Surrogate-model predictions

1. TaN (11-20) (P-62m)/tetragonal ThOTe (001) junction: surrogate r2SCAN+rVV10 (remark: this method failed a lab check: work of separation) work of separation 0.38 J/m²
2. I4/mmm ZrH2(101) on Fm-3m Pt(110): surrogate r2SCAN+rVV10 work of separation 4.18 J/m²
3. tetragonal SnO2 (101)/tetragonal KAgO (101) junction: surrogate r2SCAN+rVV10 work of separation 0.91 J/m²
4. tetragonal V3B2 (110)/tetragonal HfH2 (112) junction: surrogate r2SCAN+rVV10 work of separation 3.46 J/m²
5. Nb (110) bonded to Pd2Si (10−11) (Fe2P type): surrogate r2SCAN+rVV10 (remark: this method has passed no lab check, and failed one on pairs that react) work of separation 3.46 J/m²
6. orthorhombic PtGe (001)/tetragonal ZnGeAs2 (100) junction: surrogate r2SCAN+rVV10 (remark: this method failed a lab check: work of separation) work of separation 1.52 J/m²
7. cubic LaPt2 (100)/cubic MgS (100) junction: surrogate r2SCAN+rVV10 (remark: this method failed a lab check: work of separation) work of separation 1.03 J/m²
8. Cmcm ZrSi(010) on P63/mmc NiSb(10-11): surrogate r2SCAN+rVV10 work of separation 2.68 J/m²